Co4Sn3Te3N4 (space group R-3m, no. 166) was studied in ML-r2SCAN+rVV10, where its elastic constant C13 equals 26 GPa. Sc3Pt2In4 (space group P-6, no. 174) was studied in ML-DFT (r2SCAN), where its elastic constant C13 equals 79 GPa. Pb3Gd2Sn3S12 (space group Pmc2_1, no. 26) was studied in ML-DFT (r2SCAN), where its elastic constant C13 equals 36 GPa. Eu3Ni13Ga2 (space group P6/mmm, no. 191) was studied in ML-DFT (r2SCAN), where its elastic constant C13 equals 84 GPa. La2CuSe4 (space group P2_1/m, no. 11) was studied in ML-DFT (r2SCAN), where its elastic constant C13 equals 44 GPa. Zr4AuNi (space group P4/mmm, no. 123) was studied in ML-DFT (r2SCAN), where its elastic constant C13 equals 107 GPa. Within ML-DFT (r2SCAN), Y2Hf2Ti2N (space group I4/mmm) is found to have an elastic constant C13 of 57 GPa. HfTi4Ni (space group P4/mmm) was studied in ML-DFT (r2SCAN), where its elastic constant C13 equals 107 GPa. La2In3Sn3 (space group Pmmm) was studied in ML-DFT (r2SCAN), where its elastic constant C13 equals 41 GPa. C5H11TiNO6 (space group Cc, no. 9) was studied in ML-r2SCAN+U+rVV10, where its elastic constant C13 equals 15 GPa. Ca2GeSn2 (space group C2/m, no. 12) was studied in ML-DFT (r2SCAN), where its elastic constant C13 equals 26 GPa. Within ML-DFT (r2SCAN), Ti2AgGa (space group P4/mmm) is found to have an elastic constant C13 of 96 GPa. CsSrGa2Te2P12 (space group C2, no. 5) was studied in ML-DFT (r2SCAN), where its elastic constant C13 equals 11 GPa. La2Ir4GeFe3 (space group Amm2, no. 38) was studied in ML-DFT (r2SCAN), where its elastic constant C13 equals 121 GPa. Sr2MnPt4Al3 (space group P-4m2, no. 115) was studied in ML-DFT (r2SCAN), where its elastic constant C13 equals 96 GPa. Mg4Zn3FeS2O6 (space group P-1, no. 2) was studied in ML-r2SCAN+U, where its elastic constant C13 equals 76 GPa. Within ML-r2SCAN+rVV10, Th2Pd2Se (space group P4/mbm, no. 127) is found to have an elastic constant C13 of 93 GPa. TiCoRhNb (space group Pmmm) was studied in ML-DFT (r2SCAN), where its elastic constant C13 equals 159 GPa. Within ML-r2SCAN+rVV10, TlCuPaTe4 (space group P2_1/m, no. 11) is found to have an elastic constant C13 of 21 GPa. Mo2Co2IrPtAl2 (space group P-4m2) was studied in ML-DFT (r2SCAN), where its elastic constant C13 equals 196 GPa. Within ML-DFT (r2SCAN), Ca4CdIn2PtAu (space group I4mm) is found to have an elastic constant C13 of 36 GPa. LaTa2Si2 (space group P3m1) was studied in ML-DFT (r2SCAN), where its elastic constant C13 equals 79 GPa. SnTaSe4 (space group C2/m) was studied in ML-r2SCAN+rVV10, where its elastic constant C13 equals 20 GPa. Ca6Ti2Mn2BiTeO18 (space group R-3, no. 148) was studied in ML-DFT (r2SCAN), where its elastic constant C13 equals 95 GPa. Within ML-r2SCAN+U, Sr20Ta8O39 (space group P1, no. 1) is found to have an elastic constant C13 of 70 GPa. Sr4Bi3Cu (space group Pmm2, no. 25) was studied in ML-DFT (r2SCAN), where its elastic constant C13 equals 18 GPa. Within ML-r2SCAN+U, Sr2CdSe4 (space group P2/m, no. 10) is found to have an elastic constant C13 of 27 GPa. Ho2Nb6Al3Fe9Si4 (space group Cmmm) was studied in ML-DFT (r2SCAN), where its elastic constant C13 equals 94 GPa. Within ML-DFT (r2SCAN), SrPd3Zn2 (space group P6/mmm, no. 191) is found to have an elastic constant C13 of 78 GPa. Within ML-DFT (r2SCAN), SrPdCo3 (space group I4mm) is found to have an elastic constant C13 of 67 GPa. Within ML-DFT (r2SCAN), CuNi6P4 (space group P-6m2) is found to have an elastic constant C13 of 151 GPa. Within ML-DFT (r2SCAN), Pd14SnSb (space group P4/mmm, no. 123) is found to have an elastic constant C13 of 158 GPa.